ML estimates for real and hypothetical materials (not first-principles results)

ML-r²SCAN gives La3AuN (Ima2) an electron-phonon resistivity at 300 K of 145 μΩ·cm.